Estimates from a network trained on simulations for real and hypothetical materials.

ML-r2SCAN gives AlKNb2O9Si (P-3m1, trigonal) an electron effective mass of 2.51 m₀. ML-r2SCAN+rVV10 predicts that H25C18BrNO13 (P21/c, monoclinic) has an electron effective mass of 8.4 m₀. ML-r2SCAN+rVV10 gives Cl6PbTh (R-3, rhombohedral) an electron effective mass of 5.2 m₀. ML-r2SCAN+rVV10 predicts that DyH6Lu (C2, monoclinic) has an electron effective mass of 0.60 m₀. ML-r2SCAN+rVV10, without spin-orbit coupling, over all directions predicts that Al2In2SiTe4 (P-1, triclinic) has an electron effective mass of 0.46 m₀. ML-r2SCAN+rVV10 gives Na2La2PaSe6 (Pc) an electron effective mass of 7.2 m₀. ML-r2SCAN+rVV10 predicts that AlH8N (Pma2, orthorhombic) has an electron effective mass of 0.66 m₀. ML-r2SCAN+U predicts that Ca4F15Mn6O9 (P-4, tetragonal) has an electron effective mass of 7.5 m₀. ML-r2SCAN+rVV10, without spin-orbit coupling, over all directions gives Sr2BiTaO6 (P4mm) an electron effective mass of 0.54 m₀. ML-r2SCAN gives LaLu2AlO6 (C2/m) an electron effective mass of 1.13 m₀. ML-r2SCAN predicts that Be2AlPN4 (I-4) has an electron effective mass of 0.43 m₀. ML-r2SCAN+rVV10 gives Be5SSe4 (I4/m, tetragonal) an electron effective mass of 0.37 m₀. ML-HSE06 with spin-orbit coupling where it matters, over all directions predicts that H2NaO8P2Sc (Cc, monoclinic) has an electron effective mass of 9.8 m₀. ML-r2SCAN+rVV10 predicts that CsMgTeF (P-42m) has an electron effective mass of 0.33 m₀. ML-r2SCAN, over all directions predicts that CsN3Zr2 (I4/mmm, tetragonal) has an electron effective mass of 0.36 m₀. ML-r2SCAN+rVV10 gives C7H8O5 (C2/c) an electron effective mass of 5.6 m₀. ML-r2SCAN+U gives Co2O6Sr3 (C2/c, monoclinic) an electron effective mass of 12.9 m₀. ML-r2SCAN+rVV10 gives Cl2H19O2P5Pd10 (P21, monoclinic) an electron effective mass of 0.80 m₀. ML-r2SCAN predicts that HoNbO3 (P21) has an electron effective mass of 2.8 m₀. ML-r2SCAN gives Ca9Lu8O30Sc4Zn3 (R3m, rhombohedral) an electron effective mass of 0.59 m₀. ML-r2SCAN gives Mg6Hf2N6ClF (Fm-3m) an electron effective mass of 0.45 m₀. ML-r2SCAN, without spin-orbit coupling, over all directions predicts that Cu2S3SeSiZn (Cm, monoclinic) has an electron effective mass of 0.238 m₀. ML-r2SCAN predicts that CdO4Se (P2/c, monoclinic) has an electron effective mass of 0.32 m₀. ML-r2SCAN+rVV10 gives AgCuO6 (P-1, triclinic) an electron effective mass of 2.38 m₀. ML-r2SCAN+rVV10 predicts that Cs2LiAsBr6 (Fm-3m) has an electron effective mass of 0.45 m₀. ML-r2SCAN+rVV10 gives OSZn2 (R3m, rhombohedral) an electron effective mass of 0.197 m₀. ML-r2SCAN predicts that Na2O2 (Cmce, orthorhombic) has an electron effective mass of 0.77 m₀. ML-r2SCAN+U predicts that Cu2Mo3O8 (P63mc) has an electron effective mass of 6.7 m₀. ML-r2SCAN+rVV10 predicts that CaKRbTe5Y2 (R3m, rhombohedral) has an electron effective mass of 0.51 m₀. ML-r2SCAN+U gives Ba2MnO24Sr6Ti7 (Cmm2, orthorhombic) an electron effective mass of 0.93 m₀. ML-r2SCAN+U gives Ca3USn9O22 (R3m) an electron effective mass of 0.44 m₀. ML-r2SCAN gives O12Pt3Ta2Ti2 (Pn-3, cubic) an electron effective mass of 0.89 m₀.